ML estimates for real and hypothetical materials (not calculations):

When CaPtMgGa2 (P4/nmm, tetragonal) is calculated with ML-DFT (r2SCAN), the estimated band gap is 0.00 eV.
We ran ML-r2SCAN+rVV10 on Ba2BiFeSe5 (Imm2) (remark: without LO-TO splitting) and found that its highest zone-center phonon frequency is 285 cm⁻¹.
We ran ML-r2SCAN+rVV10 with HSE06 band edges on PtF4(010) [Fdd2]/CuInS2(101) [I-42d] and found that its valence offset (film less substrate) is -1.41 eV.
We ran an ML model of the study of a defect (r2SCAN, against HSE06's band edges) on Al on Si's site in SiC (P63mc) (remark: further charges may be stable) and found that its defect's formation energy in mid-gap, under the growth that favours it is 0.67 eV.
When a neutral missing Te atom in CuCd2GaTe4 (I-42m, tetragonal) (Te-rich) is calculated with ML-r2SCAN+rVV10, the formation energy is 2.55 eV.
We ran ML-DFT (r2SCAN) on KTi5O4Te2(100) (P4/mmm, tetragonal) and found that its work function is 3.10 eV.
We ran ML-DFT (r2SCAN) on the HfSiO4–Fe3Pt interface (remark: a learned potential made the glass) and found that its unrelaxed work of separation is 1.23 J/m².
When the nickel–rhodium anti-site defect pair in Ni2Rh4Sn2B (I4/mmm, tetragonal) (charge: 0) is calculated with ML-DFT (r2SCAN), the energy to exchange two nearby atoms is 0.12 eV.
When CaF2(111) [Fm-3m]/ZnTe(110) [F-43m] is calculated with ML-r2SCAN+rVV10 with HSE06 band edges, the valence offset (film less substrate) is -5.06 eV.
When HfTiTe4(201) (P2/m, monoclinic) is calculated with ML-r2SCAN+rVV10, the surface energy is 0.29 J/m².
We ran ML-r2SCAN+rVV10 on non-crystalline Ti–La–Ta–O (14.3 at.% Ti, 11.9 at.% La, 7.8 at.% Ta and 66 at.% O) (remark: a learned potential made the glass) and found that its density is 5.94 g/cm³.
When MgZrAlIr4 (I4/mmm) is calculated with ML-DFT (r2SCAN), the estimated band gap is 0.00 eV.
We ran ML-r2SCAN+rVV10 on MgZn2Te5 (Imm2, orthorhombic) and found that its estimated band gap is 0.80 eV.
We ran ML-DFT (r2SCAN) on Al6Si3Bi2O18 (P1) and found that its formation energy is -2.87 eV per atom.
We ran ML-DFT (r2SCAN) on MgTiN2 (I41/amd) (remark: without LO-TO splitting) and found that its highest zone-center phonon frequency is 635 cm⁻¹.
We ran ML-r2SCAN+U, with HSE06's ε∞ on Li4V2FeCoO10 (P-421m) and found that its static dielectric constant is 13.9.